# Learned estimates of DFT results for materials that may not exist

[ML-GGA-PBEsol] Pt4Al (space group P4/m): resistivity at 300 K = 28 μΩ cm